Estimates for ideal, clean interfaces

[ML-estimated r2SCAN+rVV10] Pm-3m FeNi3(100) on I4/mcm KInTe2(110) (remark: this method failed a lab check: work of separation): work of interfacial separation = 2.1 J m⁻²
[ML-estimated r2SCAN+rVV10] film of PdTe(10-10) (P63/mmc) on Ti2InN(0001) (P63/mmc): work of interfacial separation = 3.45 J m⁻²
[ML-estimated r2SCAN+rVV10] film of TbMg(110) (Pm-3m) on Hf2Si(101) (I4/mcm): work of interfacial separation = 2.2 J m⁻²
[ML-estimated r2SCAN+rVV10] P-4m2 AlInP2(112) [zincblende (110)] on Fm-3m CaF2(110): work of interfacial separation = 1.07 J m⁻²
[ML-estimated r2SCAN+rVV10] film of LaSe(100) (Fm-3m) on PaN(100) (Fm-3m): work of interfacial separation = 1.29 J m⁻²
[ML-estimated r2SCAN+rVV10] film of TbAs(100) (Fm-3m) on BaZnO2(01-12) (P3121) (remark: this method failed a lab check: work of separation): work of interfacial separation = 1.26 J m⁻²
[ML-estimated r2SCAN+rVV10] film of PrHg(111) (Pm-3m) on InI(010) (Cmcm) (remark: this method failed a lab check: work of separation): work of interfacial separation = 1.48 J m⁻²
[ML-estimated r2SCAN+rVV10] Ir(001) in contact with WO3(−101) (remark: this method failed a lab check: a work of adhesion's change between two substrates): work of separation (WoS) = 0.82 J m⁻²
[ML-estimated r2SCAN+rVV10] Pm-3m Ni3Si(110) on Pnma BaBr2(100) (remark: this method failed a lab check: work of separation): work of interfacial separation = 1.01 J m⁻²
[ML-estimated r2SCAN+rVV10] film of Cr3C(001) (Pnma) on HfB2(0001) (P6/mmm): work of interfacial separation = 6.54 J m⁻²
[ML-estimated r2SCAN+rVV10] film of Nb3Sn(100) (Pm-3n) on TaON(100) (P21/c) (remark: this method failed a lab check: work of separation): work of interfacial separation = 2.94 J m⁻²
[ML-estimated r2SCAN+rVV10] film of Co2Si(100) (Pnma) on CoSi2(110) (Fm-3m): work of interfacial separation = 4.39 J m⁻²
[ML-estimated r2SCAN+rVV10] film of RbHoS2(10-14) (R-3m) on CsS(101) (Immm): work of interfacial separation = 0.31 J m⁻²
[ML-estimated r2SCAN+rVV10] film of Gd2BiO2(001) (I4/mmm) on HoTl(111) (Pm-3m): work of interfacial separation = 2.31 J m⁻²
[ML-estimated r2SCAN+rVV10] film of CoGa3(100) (P42/mnm) on MoC(10-10) (P-6m2): work of interfacial separation = 3.15 J m⁻²
[ML-estimated r2SCAN+rVV10] film of NbN(10-10) (P-6m2) on CdS(100) (F-43m) (remark: this method failed a lab check: work of separation): work of interfacial separation = 0.6 J m⁻²
[ML-estimated r2SCAN+rVV10] film of BaMoO3(100) (Pm-3m) on ScAlN2(010) (Pmc21) [wurtzite (10-10)] (remark: this method failed a lab check: work of separation): work of interfacial separation = 2.41 J m⁻²
[ML-estimated r2SCAN+rVV10] film of Nb3Al2C(110) (P4132) on ScAlO3(100) (Pnma) (remark: this method failed a lab check: work of separation): work of interfacial separation = 1.94 J m⁻²
[ML-estimated r2SCAN+rVV10] Pm-3m NbRh3(110) on Pbcn W2C(010): work of interfacial separation = 5.05 J m⁻²
[ML-estimated r2SCAN+rVV10] Cmcm YGe(001) on Pnma Nb2C(100): work of interfacial separation = 2.6 J m⁻²
[ML-estimated r2SCAN+rVV10] P-62m CaP(10-10) on Cmcm La3TaO7(001): work of interfacial separation = 1.45 J m⁻²
[ML-estimated r2SCAN+rVV10] film of Cr3C2(100) (Pnma) on PaAs(100) (Fm-3m): work of interfacial separation = 3.48 J m⁻²
[ML-estimated r2SCAN+rVV10] film of Ti3SiC2(10-12) (P63/mmc) on WP2(010) (Cmc21): work of interfacial separation = 2.09 J m⁻²
[ML-estimated r2SCAN+rVV10] film of Sr2TiO4(001) (I4/mmm) on KZnF3(100) (Pm-3m): work of interfacial separation = 2.13 J m⁻²
[ML-estimated r2SCAN+rVV10] V(110) in contact with TiAl-terminated Ti3AlC(111) (remark: this method has passed no lab check, and failed one on pairs that react): work of separation (WoS) = 4.78 J m⁻²
[ML-estimated r2SCAN+rVV10] film of In(101) (I4/mmm) on Ag2F(01-11) (P-3m1): work of interfacial separation = 1.28 J m⁻²
[ML-estimated r2SCAN+rVV10] film of Cu3AsS4(010) (Pmn21) on GdVO4(100) (I41/amd): work of interfacial separation = 0.72 J m⁻²
[ML-estimated r2SCAN+rVV10] film of P2O5(100) (Pnma) on BN(110) (F-43m): work of interfacial separation = 0.55 J m⁻²
[ML-estimated r2SCAN+rVV10] I4/mmm OsAl2(101) on P63/mmc MoS2(0001): work of interfacial separation = 0.88 J m⁻²
[ML-estimated r2SCAN+rVV10] film of HoMg(100) (Pm-3m) on SmRh(110) (Pm-3m): work of interfacial separation = 2.66 J m⁻²
[ML-estimated r2SCAN+rVV10] Pm-3m PdCu3(100) on Fm-3m CaF2(110) (remark: this method failed a lab check: work of separation): work of interfacial separation = 0.56 J m⁻²
[ML-estimated r2SCAN+rVV10] film of TaSi2(0001) (P6422) on TiIr3(111) (Pm-3m): work of interfacial separation = 5.51 J m⁻²